These calculated values have been blurred a little, so none is exact

4H-SiC (P63mc), first-neighbour pair formed by substitutional Al on the Si site and one F atom in place of a host C atom by approximate HSE06 → binding energy at E_F = the conduction band's bottom 0.96 eV
hafnon (HfSiO4), complex of Al substituting for Si and P replacing a Si atom by approximate HSE06 (remark: Al_Si–P_Si(-2) has rearranged away from the named sites) → stabilization energy of the pair in Al_Si(-1) + P_Si(-1) → Al_Si–P_Si(-2) 0.2 eV
diamond cubic Si, Au on the Si site next to Ge at a Si site by approximate HSE06 → energy gain upon Au_Si(+1) + Ge_Si(0) → Au_Si–Ge_Si(+1) -0.06 eV
α-Al2O3, carbon at an oxygen site paired with magnesium substituting for aluminum by approximate HSE06 (remark: C_O–Mg_Al(-3) has rearranged away from the named sites) → binding energy of the pair in charge state -3 -0.66 eV
hexagonal La2O3 (P-3m1), Al_La-Si_La complex by approximate HSE06 → stabilization energy of the pair in Al_La(+1) + Si_La(+1) → Al_La–Si_La(+2) -0.16 eV
ferroelectric orthorhombic HfO2, Al on Hf's site next to Si on Hf's site by approximate HSE06 → binding energy of the neutral pair 0.34 eV
wurtzite GaN, Si on the Ga sublattice as a nearest neighbour of one Li atom in place of a host Ga atom by approximate HSE06 → binding energy when E_F lies at the conduction band's bottom 1.49 eV
β-Ga2O3, Li_Ga-Zr_Ga pair by approximate HSE06 → energy lowering upon pairing, Li_Ga(+1) + Zr_Ga(+1) → Li_Ga–Zr_Ga(+2) -0.22 eV
monoclinic ZrO2, Ca_Zr-V_O pair by approximate HSE06 → pair binding energy for a Fermi level at mid-gap 1.42 eV
germanium, phosphorus at a germanium site paired with sulfur at a germanium site by approximate HSE06 → neutral binding energy 1.04 eV